Estimated by a model fitted to DFT

orthorhombic Y₃Ge₅ (011) with a WC-type ZrTe (101̄0) overlayer by ML-predicted r2SCAN+rVV10 → work of separation 0.84 J m-2
tetragonal AgAlS₂ (110) with a tetragonal Hf₂Ge (101) overlayer by ML-predicted r2SCAN+rVV10 (remark: this method failed a lab check: work of separation) → work of separation 1.85 J m-2